{"formula": "Cr5GaGe2 (chromium gallium germanide)", "sg": "No. 63", "xc": "ML-DFT-PBEsol", "B0 [GPa]": 200}